Task: estimate the ML-r2SCAN with HSE06 band edges result for the Ag₃Sn/ZnS(001) contact (remark: this method failed a lab check).
Answer: electron barrier 1.66 eV

Task: estimate the ML-r2SCAN with HSE06 band edges result for the ScGa/H-terminated diamond(001) contact (remark: this method failed a lab check).
Answer: electron barrier 4.43 eV

Task: estimate the ML-r2SCAN with HSE06 band edges result for the Mo₃P/ZnSe(001) contact (remark: this method failed a lab check).
Answer: electron barrier 1.30 eV

Task: estimate the ML-r2SCAN with HSE06 band edges result for ScGa2 on InAlP2(001) (remark: this method failed a lab check).
Answer: electron barrier 0.89 eV

Task: estimate the ML-r2SCAN with HSE06 band edges result for the ScGa₂/Si(110) contact, with La segregation (remark: this method failed a lab check).
Answer: electron barrier 0.38 eV

Task: estimate the ML-r2SCAN with HSE06 band edges result for the LaSe/AlGaAs₂(110) contact (remark: this method failed a lab check).
Answer: electron barrier 1.03 eV

Task: estimate the ML-r2SCAN with HSE06 band edges result for the ErAu/GaP(001) contact (remark: this method failed a lab check; 4f levels left out).
Answer: electron barrier 0.75 eV

Q: What does ML-r2SCAN with HSE06 band edges give for the Zr₅Pb₃/AlGaN₂(101̄0) contact (remark: this method failed a lab check)?
A: The electron barrier is 1.46 eV.

Q: What does ML-r2SCAN with HSE06 band edges give for the GdSi₂/3C-SiC(001) contact (remark: this method failed a lab check; 4f levels left out)?
A: The electron barrier is 0.43 eV.

Task: estimate the ML-r2SCAN with HSE06 band edges result for the Ti₃Pd₅/Si(111) contact, with Cl segregation (remark: this method failed a lab check).
Answer: electron barrier 0.50 eV

Q: What does ML-r2SCAN with HSE06 band edges give for ErS on InP(110) (remark: this method failed a lab check; 4f levels left out)?
A: The electron barrier is 0.28 eV.

Task: estimate the ML-r2SCAN with HSE06 band edges result for the VP₄/ZnSe(001) contact (remark: this method failed a lab check).
Answer: electron barrier 1.45 eV

Q: What does ML-r2SCAN with HSE06 band edges give for the Mg₃La/Ge(110) contact (remark: this method failed a lab check)?
A: The electron barrier is 0.58 eV.

Q: What does ML-r2SCAN with HSE06 band edges give for Y2C on Si(110), with segregated Sb (remark: this method failed a lab check)?
A: The electron barrier is 0.34 eV.

Q: What does ML-r2SCAN with HSE06 band edges give for RuZn3 on α-Ga2O3(0001) (remark: this method failed a lab check)?
A: The electron barrier is 1.16 eV.

Task: estimate the ML-r2SCAN with HSE06 band edges result for the YNi₃/AlGaN₂(0001̄) contact (remark: this method failed a lab check).
Answer: electron barrier 2.06 eV